Values estimated by a neural network for materials that may not exist (not calculations).

Within ML-RPBE, the (001) surface of Sc3MgRh2 (space group P4/mmm) is found to have an energy of adsorption of OH (GGA-RPBE) of -1.81 eV.

Within ML-r2SCAN+rVV10 with HSE06 band edges, ML α-In2Se3 (tetrahedral In down) in contact with Mo(111) (remark: this method failed a lab check) is found to have a Schottky barrier height for electrons of 0.39 eV.